Estimates for ideal, clean interfaces

With surrogate r²SCAN+rVV10, we obtain for Sb2Se3 (101) deposited on BaZrN2 (001) a work of separation of 0.55 J/m².